Machine-learning estimates, not calculations

## baddeleyite-type HfO2, vacancy of Hf next to a vacancy of Hf
ML-predicted HSE06 results
remark: shallow levels aren't counted
ε(-4/-8) − E_V: 2.86 eV